Task: estimate the ML-r²SCAN with HSE06 band edges result for Ga on Ca's site in Ca5Ga6O14 [Cmc21] (in the growth that favours it most) (remark: further charges may be stable).
Answer: formation energy with Fermi level in mid gap 0.33 eV

Task: estimate the ML-hybrid DFT (HSE06) result for hexagonal rubidium cobalt fluoride [P63/mmc].
Answer: estimated band gap 5.00 eV